Estimates for ideal, clean interfaces

Pna21 MgSiN2(010) on Fm-3m Rb2O(111)
functional: ML-predicted r2SCAN+rVV10
interfacial work of separation: 0.47 J m⁻²

hexagonal Ta3AlC2 (0001)/hexagonal Ti2InN (0001) interface
functional: ML-predicted r2SCAN+rVV10
interfacial work of separation: 5.85 J m⁻²

lead (111)/dititanium nitride (101) interface
functional: ML-predicted r2SCAN+rVV10
remark: this method has passed no lab check, and failed one on pairs that react
interfacial work of separation: 1.99 J m⁻²

cubic tetrairon nitride (110)/fluorite-type nickel disilicide (111) interface
functional: ML-predicted r2SCAN+rVV10
interfacial work of separation: 3.43 J m⁻²

hexagonal titanium (0001)/rhombohedral KErS2 (0001) interface
functional: ML-predicted r2SCAN+rVV10
remark: this method failed a lab check: work of separation
interfacial work of separation: 0.4 J m⁻²

F-43m SiC(111)B on Fm-3m ZrO2(111)
functional: ML-predicted r2SCAN+rVV10
interfacial work of separation: 2.42 J m⁻²

trirutile magnesium bismuthate (100)/silica (001) [P41212] interface
functional: ML-predicted r2SCAN+rVV10
interfacial work of separation: 2.31 J m⁻²

potassium (110)/B-terminated rhenium diboride (0001) interface
functional: ML-predicted r2SCAN+rVV10
remark: this method has passed no lab check, and failed one on pairs that react
interfacial work of separation: 1.32 J m⁻²